Learned estimates of DFT results for materials that may not exist (not first-principles results).

ML-r2SCAN+rVV10 run on LiCa3MnMo3O16 (P-4, tetragonal) finished: hole mass = 8.7 m_e
ML-r2SCAN meta-GGA run on Ra5Nb4O15 (P-3m1, trigonal) finished: hole mass = 4.0 m_e
ML-r2SCAN meta-GGA run on SnGeF6 (Fm-3m, cubic) finished: hole mass = 1.12 m_e
ML-r2SCAN+U run on TiVO3 (R-3, rhombohedral) finished: hole mass = 5.8 m_e
ML-r2SCAN+rVV10 run on CsKTe5 (Cm, monoclinic) finished: hole mass = 0.317 m_e
ML-r2SCAN meta-GGA run on Ca3LuO3Br3 (P-1) finished: hole mass = 4.2 m_e
ML-r2SCAN meta-GGA run on Rb3VO4 (Cc, monoclinic) finished: hole mass = 16.0 m_e
ML-r2SCAN+U run on KScMnF6 (Imma) finished: hole mass = 14.2 m_e
ML-r2SCAN+U run on Rb2TlCoO4 (I-42m) finished: hole mass = 5.1 m_e
ML-r2SCAN+rVV10 run on CuHgSeBr (Pmma) finished: hole mass = 1.56 m_e
ML-r2SCAN meta-GGA run on NbVPb4Se2O7 (P1, triclinic) finished: hole mass = 1.15 m_e
ML-r2SCAN+rVV10 run on AuV13Mo14O77 (R3, rhombohedral) finished: hole mass = 11.1 m_e
ML-r2SCAN+rVV10 run on Na6Li3Nb3Se4S8 (P1, triclinic) finished: hole mass = 2.62 m_e
ML-r2SCAN, averaged at 300 K, over all directions run on SnSe3O8 (Ia-3, cubic) finished: mean hole mass = 14.7 mₑ
ML-r2SCAN+rVV10 run on Rb2LaNpTe4 (P2/m, monoclinic) finished: hole mass = 1.07 m_e
ML-r2SCAN meta-GGA run on AgTiNbO5 (I4/mcm, tetragonal) finished: hole mass = 4.3 m_e
ML-r2SCAN meta-GGA run on CrV3O9 (P63/mmc, hexagonal) finished: hole mass = 11.1 m_e
ML-r2SCAN+rVV10 run on Y2P4O13 (C2221, orthorhombic) finished: hole mass = 4.9 m_e
ML-r2SCAN+rVV10 run on CsPb3Cl7 (C2/m) finished: hole mass = 1.80 m_e
ML-r2SCAN meta-GGA run on Pu(NS2)3 (R3m) finished: hole mass = 7.0 m_e
ML-r2SCAN+rVV10 run on C15H12ClN3O5 (P21, monoclinic) finished: hole mass = 9.4 m_e
ML-r2SCAN+rVV10 run on GeBiAsSe3S (P1) finished: hole mass = 0.71 m_e
ML-r2SCAN+U run on Ni2AlNbO6 (R3, rhombohedral) finished: hole mass = 5.5 m_e
ML-r2SCAN+rVV10 run on K6SeI4 (P4/mnc, tetragonal) finished: hole mass = 4.2 m_e
ML-r2SCAN+rVV10 run on PrEuCuS3 (P21/m, monoclinic) finished: hole mass = 12.0 m_e
ML-r2SCAN+rVV10 run on ThNpSe4Br2Cl2 (P21, monoclinic) finished: hole mass = 7.1 m_e
ML-r2SCAN+rVV10 run on FrGe3SbS8 (R-3m, rhombohedral) finished: hole mass = 2.23 m_e
ML-HSE06 with spin-orbit coupling where it matters, averaged at 300 K, over all directions run on SnP2S6 (R3, rhombohedral) finished: mean hole mass in HSE06 = 1.50 mₑ
ML-r2SCAN+U+rVV10 run on RbSrUBr6 (P-31c, trigonal) finished: hole mass = 43 m_e
ML-r2SCAN meta-GGA run on Ac6PoTe4H6Se4 (P-1, triclinic) finished: hole mass = 1.06 m_e
ML-r2SCAN+rVV10 run on C9H24Al2N2 (P2/c, monoclinic) finished: hole mass = 6.8 m_e
ML-r2SCAN meta-GGA run on ScCrS3 (Pnma) finished: hole mass = 1.07 m_e